Q: What does ML-DD-RSH-CAM give for Te on As's site in Sr3As4 (space group Fdd2) (remark: further charges may be stable)?
A: The (1-/0) thermodynamic transition level above the valence band edge is 0.84 eV.

Q: What does ML-HSE give for Ni(In) in indium tantalate (space group P2/c, #13) (remark: further charges may be stable)?
A: The (1-/0) thermodynamic transition level above the valence band edge is 1.26 eV.

Task: estimate the ML-HSE result for Mn(Zr) in zirconia (space group P21/c, #14) (remark: further charges may be stable).
Answer: (1-/0) thermodynamic transition level above the valence band edge 1.88 eV

Q: What does ML-r²SCAN with HSE06 band edges give for Cs(Se) in CsDySe2 (cesium dysprosium selenide) (space group R-3m, #166) (remark: further charges may be stable; 4f levels left out)?
A: The (1-/0) thermodynamic transition level above the valence band edge is 2.47 eV.